ML estimates (not first-principles results):

CaTm2NiO5 (Immm) by ML-r2SCAN+U shifted to the HSE06 gap => direct absorption at 589 nm 0.0 per μm
orthorhombic Y₈Ni₂Ru (Amm2, No. 38) by ML-r²SCAN => net moment 0.022 μB/atom
hexagonal Ba₃Nb₁₅Sn₃Pd₂ (P-6m2, No. 187) by ML-r²SCAN => interband ε2 (1.25 eV) 34.9
tetragonal NaEuH₂I₂ (P4mm, No. 99) by ML-r2SCAN+rVV10 shifted to the HSE06 gap => onset of direct absorption at 10 per μm 3.61 eV
orthorhombic Zn₂InSbN₄ (Imm2, No. 44) by ML-r²SCAN => largest longitudinal d 3.6 pC/N
tetragonal Nb₅Si₃(110) grown on NaCl-type NdS(100), lattice match 2 by ML-r2SCAN+rVV10 => contact potential 1.78 eV
tetragonal Ba₄Bi₂Se₂S₅ (P4/mbm, No. 127) by ML-r2SCAN+rVV10 => vibrational free energy (200 K) -8.7 meV/atom
cubic TiNb₃Fe₃Co (P2₁3, No. 198) by ML-r²SCAN => permittivity at 633 nm (ε1) 0.0
monoclinic Ca₃In₂TiO₈ (P2₁, No. 4) by ML-r2SCAN shifted to the HSE06 gap => refractive index at 589 nm 2.04
trigonal Pd₂₅Ge₉ (P-3, No. 147) by ML-r2SCAN+rVV10 => Young's modulus 105 GPa
cubic Zr₃Sc₃Ga₈Pd₄ (Fd-3m, No. 227) by ML-r²SCAN => reflectance (550 nm) 52.9 %
orthorhombic Ca₂Pt₄Zn₃ (Cmce, No. 64) by ML-r²SCAN => reflectance (633 nm) 58.6 %